Output of a DFT surrogate (not simulated directly).

We ran ML-r2SCAN on the (110) surface of HfZr4C5 (I4/mmm) and found that its tensile surface stress averaged over directions is 2.25 N/m.